At the ML-r2SCAN+rVV10 and r2SCAN level, CdGaSbS [R3m] shows a second-order elastic constant C33 of 114 GPa.